Approximate values from a learned model for known or invented materials (not first-principles results):

[ML-r2SCAN] crystalline Sc electrode on amorphous Al2O3 (remark: a learned potential made the glass): unrelaxed work of separation = 4.69 J/m²
[ML-r2SCAN] Zn3Ag on amorphous ZrO2 (remark: a learned potential made the glass): unrelaxed work of separation = 0.76 J/m²
[ML-r2SCAN] ReTi electrode on amorphous SiO2 (remark: a learned potential made the glass): unrelaxed work of separation = 2.78 J/m²
[ML-r2SCAN] crystalline Mo3TiN4 electrode on amorphous ZrO2 (remark: a learned potential made the glass): unrelaxed work of separation = 2.19 J/m²
[ML-r2SCAN] IrSb electrode on amorphous HfO2, with 4.5 O/nm² at the interface (remark: a learned potential made the glass): unrelaxed work of separation = 1.85 J/m²
[ML-r2SCAN] Zn on amorphous Al2O3 with 7 O/nm² between them (remark: a learned potential made the glass): unrelaxed work of separation = 2.82 J/m²
[ML-r2SCAN] Pt3Si electrode on amorphous Al2O3 (remark: a learned potential made the glass): unrelaxed work of separation = 1.22 J/m²
[ML-r2SCAN] OsIr electrode on amorphous SiO2 (remark: a learned potential made the glass): unrelaxed work of separation = 0.69 J/m²
[ML-r2SCAN] Mg3Ta on amorphous HfO2 (remark: a learned potential made the glass): unrelaxed work of separation = 1.91 J/m²
[ML-r2SCAN] Tc3W on amorphous HfO2 (remark: a learned potential made the glass): unrelaxed work of separation = 2.64 J/m²
[ML-r2SCAN] crystalline Ir3Sc on amorphous HfSiO4 with 2 O/nm² between them (remark: a learned potential made the glass): unrelaxed work of separation = 2.32 J/m²
[ML-r2SCAN] crystalline WZr electrode on amorphous Al2O3 (remark: a learned potential made the glass): unrelaxed work of separation = 3.75 J/m²
[ML-r2SCAN] crystalline TaYN2 electrode on amorphous HfO2, with 4.5 O/nm² at the interface (remark: a learned potential made the glass): unrelaxed work of separation = 4.54 J/m²
[ML-r2SCAN] V3Al electrode on amorphous ZrO2 (remark: a learned potential made the glass): unrelaxed work of separation = 2.94 J/m²
[ML-r2SCAN] Mo3Pt electrode on amorphous HfO2 (remark: a learned potential made the glass): unrelaxed work of separation = 2.70 J/m²
[ML-r2SCAN] IrRu on amorphous Al2O3 with 7 O/nm² between them (remark: a learned potential made the glass): unrelaxed work of separation = 1.51 J/m²
[ML-r2SCAN] Al3W electrode on amorphous SiO2 (remark: a learned potential made the glass): unrelaxed work of separation = 0.67 J/m²
[ML-r2SCAN] largely disordered LuPt on amorphous Al2O3 (remark: a learned potential made the glass): unrelaxed work of separation = 3.54 J/m²
[ML-r2SCAN] RhZn electrode on amorphous HfO2 (remark: a learned potential made the glass): unrelaxed work of separation = 1.31 J/m²
[ML-r2SCAN] crystalline Ir electrode on amorphous HfSiO4 (remark: a learned potential made the glass): unrelaxed work of separation = 0.74 J/m²
[ML-r2SCAN] BaSi3 on amorphous HfSiO4 (remark: a learned potential made the glass): unrelaxed work of separation = 1.32 J/m²
[ML-r2SCAN] Pt3Ni electrode on amorphous SiO2 (remark: a learned potential made the glass): unrelaxed work of separation = 0.53 J/m²
[ML-r2SCAN] MoTa electrode on amorphous ZrO2, with 7 O/nm² at the interface (remark: a learned potential made the glass): unrelaxed work of separation = 3.00 J/m²
[ML-r2SCAN] crystalline Ti3WN4 electrode on amorphous HfO2 (remark: a learned potential made the glass): unrelaxed work of separation = 2.03 J/m²
[ML-r2SCAN] AgRu on amorphous HfO2 (remark: a learned potential made the glass): unrelaxed work of separation = 0.61 J/m²
[ML-r2SCAN] Sn3Al electrode on amorphous Al2O3 (remark: a learned potential made the glass): unrelaxed work of separation = 0.78 J/m²
[ML-r2SCAN] largely disordered BeHf on amorphous Al2O3 with 4.5 O/nm² between them (remark: a learned potential made the glass): unrelaxed work of separation = 3.22 J/m²
[ML-r2SCAN] crystalline Mo3Mg on amorphous ZrO2 (remark: a learned potential made the glass): unrelaxed work of separation = 2.74 J/m²
[ML-r2SCAN] crystalline ZnBaN2 electrode on amorphous ZrO2, with 4.5 O/nm² at the interface (remark: a learned potential made the glass): unrelaxed work of separation = 3.02 J/m²
[ML-r2SCAN] IrY electrode on amorphous HfO2, with 7 O/nm² at the interface (remark: a learned potential made the glass): unrelaxed work of separation = 3.52 J/m²
[ML-r2SCAN] Ir3Lu electrode on amorphous SiO2 (remark: a learned potential made the glass): unrelaxed work of separation = 1.59 J/m²
[ML-r2SCAN] largely disordered AuLa electrode on amorphous SiO2 (remark: a learned potential made the glass): unrelaxed work of separation = 2.63 J/m²